Task: estimate the ML-r2SCAN with HSE06 band edges result for NiGa/Si(001), with Ge segregation (remark: this method failed a lab check).
Answer: electron injection barrier 0.53 eV

Task: estimate the ML-r2SCAN+U result for KTlVCl6 (No. 127).
Answer: E_form -1.45 eV atom⁻¹

Task: estimate the ML-r2SCAN+rVV10 result for the AuIn2(111)/single-layer PtSe2 contact.
Answer: W_ad (unrelaxed) 0.58 J m⁻²

Q: What does ML-HSE06 give for Bi3InSe6 (P21/m)?
A: The predicted band gap is 1.08 eV.

Q: What does ML-r²SCAN give for the V3Ti/Al2O3 interface (remark: a learned potential made the glass)?
A: The W_sep (unrelaxed) is 3.55 J m⁻².

Q: What does ML-r2SCAN with hybrid band edges give for a Si0.7Zn0.3O1.7/GaAs gate stack (remark: a learned potential made the glass; this method failed a lab check)?
A: The conduction band offset (CBO, the insulator relative to the semiconductor) is 2.36 eV.

Q: What does ML-HSE06 give for a-Sr17.4Al14.1Si10O58.5 (remark: a learned potential made the glass)?
A: The predicted electronic band gap taking tail states into account is 5.07 eV.

Q: What does ML-r2SCAN+rVV10 give for tetragonal MnAl(101)/monoclinic HfZrO4(001) [ferroelectric hafnia (100)] (remark: this method failed a lab check)?
A: The work of separation per unit area is 1.60 J m⁻².

Task: estimate the ML-r²SCAN result for Si3Lu on amorphous HfO2 (remark: a learned potential made the glass; this method failed a lab check).
Answer: metal gate effective work function 3.57 eV

Q: What does ML-r²SCAN give for AgZn8In2 (No. 12)?
A: The unscreened plasma frequency is 7.19 eV.

Q: What does ML-r2SCAN+rVV10 give for Ge4TeH2SF2 (No. 2)?
A: The B_0 is 16.3 GPa.

Task: estimate the ML-r²SCAN result for Ni2HfAu (No. 225).
Answer: electrical resistivity at 300 K 14.2 μΩ cm

Task: estimate the ML-r2SCAN+rVV10 result for HgSnS (No. 156).
Answer: effective hole mass 0.43 m₀

Q: What does ML-r2SCAN+rVV10 with HSE06 band edges give for CuAu(101) in contact with NaTaO3(010)?
A: The electron injection barrier is 0.88 eV.

Task: estimate the ML-r2SCAN with HSE06 band edges result for a lithium-on-strontium substitution (Li_{Sr}) in Sr2CoTaO6 (No. 225) (at the chemical potential limit most favorable to the defect) (remark: further charges may be stable).
Answer: formation energy (E_F = E_g/2) 1.69 eV

Q: What does ML-r²SCAN give for U6Co2B2Os3C6 (I4/mmm)?
A: The unscreened plasma frequency is 1.87 eV.

Q: What does ML-r²SCAN give for Co4W amorphous alloy (remark: a learned potential made the glass; the modulus is about 15% above a fully relaxed glass's)?
A: The E-modulus is 182 GPa.

Task: estimate the ML-r²SCAN result for a-SrSi (atomic ratio Sr:Si = 55:45) (remark: a learned potential made the glass).
Answer: DC dielectric constant 14.7

Q: What does ML-r2SCAN+rVV10 give for a SrZnPtAl2(30-2) slab (No. 14)?
A: The vacuum work function is 3.58 eV.

Q: What does ML-r²SCAN give for a TaAlW(011) slab (No. 74)?
A: The surface energy is 2.80 J m⁻².

Task: estimate the ML-r²SCAN result for a SrCa3Ti8H40(102) slab (No. 8).
Answer: surface energy 0.56 J m⁻²

Q: What does ML-r2SCAN+rVV10 give for TlYTe2 (No. 2) (remark: without LO-TO splitting)?
A: The ω_max(Γ) is 161 1/cm.

Task: estimate the ML-r2SCAN+rVV10 result for K2AuBr4 (No. 123).
Answer: CBM effective mass 3.5 m₀

Q: What does ML-r2SCAN+rVV10 with HSE06 band edges give for Ru(0001) in contact with CuAlO2(01−12)?
A: The electron injection barrier is 1.85 eV.

Task: estimate the ML-r2SCAN+rVV10 with HSE06 band edges result for the cubic Si(110)/tetragonal MgTa2O6(100) heterojunction.
Answer: hole barrier from the film into the substrate 3.66 eV

Task: estimate the ML-DD-RSH-CAM with spin-orbit coupling result for Cs4Sn4Cu2Ga2Se5S3 (No. 3).
Answer: predicted band gap 2.03 eV

Q: What does ML-r2SCAN+rVV10 with HSE06 band edges give for Nb(110) in contact with diamond-type C(001)?
A: The electron injection barrier is 4.18 eV.

Q: What does ML-r²SCAN give for Ba6Ni2Sn9Pd (P1)?
A: The B_0 is 40.4 GPa.

Q: What does ML-HSE06 give for ScRhN2 (No. 33)?
A: The ε_∞ is 11.2.

Q: What does ML-r2SCAN+rVV10 with HSE06 band edges give for a hexagonal LaCu2(10-11)/orthorhombic GeSe(100) Schottky contact (remark: this method failed a lab check)?
A: The electron injection barrier is 0.36 eV.

Task: estimate the ML-HSE06 result for N on B's site in C9H17B10NO (P-1) (remark: further charges may be stable).
Answer: donor level (0/+1) above E_v 1.12 eV

Task: estimate the ML-PBEsol result for TiCo6Ge6 (No. 191).
Answer: electrical resistivity at 300 K 33.2 μΩ cm